Approximate values from a learned model for materials that may not exist (not calculations).

| Crystal | Space group | System | Functional | Remark | Result |
|---|---|---|---|---|---|
| Pr2ThS5 | Pnma | temperature: 300 | ML-r2SCAN+rVV10 | - | mean lattice thermal conductivity with one isotope of each element at 300 K by the Boltzmann equation in r2SCAN 2.7 W/(m K) |
| amorphous GeSbTeSe (atomic ratio Ge:Sb:Te:Se = 19:7:17:57) | - | - | ML-hybrid DFT (HSE06) | a learned potential made the glass | estimated gap without tail states 2.0 eV |
| Mn$_2$PtSe$_6$ | C2/m | - | ML-r2SCAN+rVV10 | without LO-TO splitting | top optical phonon 284 cm-1 |
| interface of SrGeO$_3$ with LaAl$_{0.5}$Sc$_{0.5}$O$_3$ (substrate: KTaO$_3$(001)) | - | - | an ML model of a dielectric-dependent hybrid + SOC | this method failed a lab check | electron barrier from the first layer into the second 3.9 eV |
| Ca$_2$Ge$_3$Cl$_2$F$_{12}$ | P1 | - | ML-hybrid DFT (HSE06) | - | electronic permittivity 2.2 |
| (061) Ni$_3$Pd$_2$RhSe$_8$ surface | Cmcm | - | ML-r2SCAN+rVV10 | - | work function 5.3 eV |
| K$_2$H$_4$TeO$_6$ | C2/c | single Te ↔ H site swap, charge: 0 | ML-DFT (r2SCAN) | - | energy to exchange two nearby atoms 2.9 eV |
| amorphous Si–Y–Ti–O (28.08 at.% Si, 5.48 at.% Y, 0.68 at.% Ti and 65.75 at.% O) | - | - | ML-r2SCAN+rVV10 | a learned potential made the glass | density 2.7 g/cm³ |
| (001) CeAuAl$_4$ surface | Cmcm | - | ML-DFT (r2SCAN) | - | work function 4.0 eV |
| Sr$_3$Pd gate electrode on ZrO$_2$ | - | - | ML-DFT (r2SCAN) | a learned potential made the glass | unrelaxed work of separation 2.7 J/m² |
| La3B3WO | Cmcm | - | ML-DFT (r2SCAN) | - | phonon-limited resistivity at 300 K 94 μΩ cm |
| ZnSr2Sb2 | P-3m1 | W on Sb's site | ML-r2SCAN+rVV10 with HSE06 band edges | further charges may be stable | transition level above valence band (+1/0) 0.2 eV |
| 1L-α-In$_2$Se$_3$ (tetrahedral In down) contacted by RuO$_2$(110) | - | - | ML-r2SCAN+rVV10 with HSE06 band edges | this method failed a lab check | electron barrier 1.0 eV |
| Ce$_3$Ni$_6$GeAs$_2$S$_3$ | I4mm | - | ML-rev-vdW-DF2 | - | estimated band gap 0.0 eV |
| amorphous Lu66C28B6 oxide | - | - | ML-r2SCAN+rVV10 | a learned potential made the glass | density 7.7 g/cm³ |
| interface of GaAs$_{0.1875}$Sb$_{0.8125}$ with AlAs (substrate: InAs(001)) | - | - | ML-HSE06 + SOC | this method failed a lab check | hole barrier from the first layer into the second 0.8 eV |